Within ML-r2SCAN+U, a (011)-oriented surface of monoclinic Fe(OH)Cl [#14] (from the bulk band edges) is found to have an ionization potential (IP) of 5.81 eV.